Estimated by a model fitted to DFT

compound  symmetry  system  theory  result
alpha-quartz GeO2  P3121  nearest-neighbor pair of Mg substituting for Ge and substitutional Ga on the Ge sublattice  surrogate HSE06  binding energy (positive if they attract) (Ga_Ge(-1) + Mg_Ge(0) → Ga_Ge–Mg_Ge(-1)) 0.81 eV
wurtzite AlN  -  one Sc atom in place of a host Al atom immediately neighbouring a single Ca atom replacing Al  surrogate HSE06  pair binding energy for a Fermi level at mid-gap -0.04 eV
β-Si3N4  -  1NN complex of substitutional Y on the Si site with Mg on the Si sublattice  estimated HSE06  E_B (neutral) 1.19 eV
zinc-blende GaP  F-43m  Al in place of one Ga atom next to Ga on the P site  surrogate HSE06  binding energy of the pair in charge state +1 0.12 eV
zinc-blende GaSb  -  complex of a Na atom occupying a Ga site and substitutional Si on the Ga sublattice  ML-HSE06  neutral binding energy 1.16 eV
Hf0.5Zr0.5O2 in hafnia's polar orthorhombic form, with Hf and Zr in alternate (001) planes  -  F in place of one O atom paired with Si on the Zr site  estimated HSE06  binding energy (positive if they attract) (F_O(-1) + Si_Zr(-2) → F_O–Si_Zr(-3)) 0.8 eV
α-Al2O3  -  interstitial H next to interstitial Li  ML-HSE06  binding energy (positive if they attract) (H_i(+1) + Li_i(+1) → H_i–Li_i(+2)) -0.13 eV
tetragonal SrTiO3  -  Li at a site normally held by Ti directly beside the K-on-Ti substitution  ML-estimated HSE06  binding energy when E_F lies at mid-gap -0.07 eV
ferroelectric orthorhombic HfO2  -  nearest-neighbor pair of an extra, interstitial cobalt atom and tantalum at a hafnium site  ML-predicted HSE06  binding energy for Ta_Hf(-5) + Co_i(-1) → Ta_Hf–Co_i(-6) 0.55 eV
2H-WSe2  P63/mmc  P at a Se site beside a B atom occupying a W site  ML-predicted HSE06  binding energy (positive if they attract) (B_W(0) + P_Se(0) → B_W–P_Se(0)) 0.63 eV
zinc-blende Si0.5Ge0.5  F-43m  pair made of a scandium dopant on a germanium site and a vanadium interstitial defect, an ordered alloy  ML-estimated HSE  complex binding energy (positive = bound) for neutral pair from neutral constituents 1.66 eV
rhombohedral LaAlO3  -  Be on the Al sublattice in the first coordination shell of Y at a site normally held by La  ML-HSE06  binding energy (positive if they attract) (Be_Al(+2) + Y_La(0) → Be_Al–Y_La(+2)) 0.1 eV
alpha-GaN  -  Hf-on-Ga substitution as a nearest neighbour of Hf at a site normally held by Ga  surrogate HSE06  binding energy (positive if they attract) (Hf_Ga(+1) + Hf_Ga(+1) → Hf_Ga–Hf_Ga(+2)) -0.37 eV
germanium  -  C on Ge's site next to Sb on Ge's site  ML-HSE06  binding energy (positive if they attract) (C_Ge(0) + Sb_Ge(+1) → C_Ge–Sb_Ge(+1)) -0.05 eV
bixbyite In2O3  Ia-3  Mo atom occupying an In site paired with Si replacing an In atom  surrogate HSE06  binding energy (attraction positive) for Mo_In(+1) + Si_In(+1) → Mo_In–Si_In(+2) -0.07 eV
zinc-blende GaAs  -  single Ga vacancy and the Ba-on-Ga substitution on neighbouring sites  estimated HSE06  complex binding energy for total charge -3 0.49 eV
sphalerite-type CdTe  -  nearest-neighbour configuration of a single Ta atom replacing Cd and a single Cl interstitial  ML-predicted HSE06  binding energy in the neutral charge state 1.57 eV
In0.5Ga0.5As, with In and Ga in alternate (001) planes (the real alloy is mostly random)  -  Nb on Ga's site next to Zn on In's site  surrogate HSE06  binding energy (attraction positive) for Nb_Ga(+2) + Zn_In(-1) → Nb_Ga–Zn_In(+1) 0.54 eV
diamond (C)  -  complex of a Sn atom occupying a C site and an extra, interstitial Cr atom  ML-estimated HSE06  binding energy (positive if they attract) (between neutral defects) 1.32 eV
monoclinic ZrO2  P21/c  Ca_Zr-Lu_Zr complex  estimated HSE06  pair binding energy for a Fermi level at the host's own trapped hole's level 0.93 eV
cubic ZnSe  -  Ga on Zn's site next to Nb on Zn's site  estimated HSE06  pair binding energy at total charge +1 0.14 eV
Cu2O  Pn-3m  one La atom in place of a host Cu atom with one F atom in place of a host O atom as its nearest neighbour  ML-HSE06  pair binding energy (F_O(-1) + La_Cu(+1) → F_O–La_Cu(0)) 1.42 eV
HfSiO4  I41/amd  nearest-neighbor pair of N substituting for O and La substituting for Hf  surrogate HSE06  binding energy for La_Hf(-1) + N_O(0) → La_Hf–N_O(-1) 0.06 eV
Si2N2O  Cmc21  K_i defect paired with Fe at an interstitial site at nearest-neighbour distance  surrogate HSE06  binding energy (positive if they attract) (Fe_i(+1) + K_i(+1) → Fe_i–K_i(+2)) -0.58 eV